# Machine-learning estimates for materials that may not exist

KTbTe₃Zn (Cmcm, no. 63)
functional: ML-r2SCAN+rVV10
CBM effective mass: 0.5 m0

EuO₆Ta₂ (Pnma, no. 62)
functional: ML-r²SCAN
CBM effective mass: 1.7 m0

Rb3SiF7 (P4/mbm)
functional: ML-r²SCAN
CBM effective mass: 0.5 m0

KLiS (R3̄m, no. 166)
functional: ML-r2SCAN+rVV10
CBM effective mass: 0.4 m0